These calculated values have been blurred a little, so none is exact

[approximate DFT (r2SCAN)] hcp Ti, migration of the Au(Ti)–V(Ti) pair: migration barrier within the (0 0 1) plane = 0.9 eV
[approximate DFT (r2SCAN)] corundum Al2O3, In diffusing interstitially, 1+ charge state: energy barrier for migration along [0 0 1] = 1.07 eV
[approximate hybrid DFT (HSE06)] 4H-SiC, Ga diffusing interstitially, 3+ charge state: migration barrier within the (0 0 1) plane = 1.45 eV
[approximate DFT (r2SCAN)] rutile GeO2, migration of the Al(Ge)–V(Ge) pair, 5- charge state (remark: The guest and the vacancy have formal charges of one sign, so they may repel, and be kept together only by the definition): energy barrier for migration along [1 -1 0] = 2.7 eV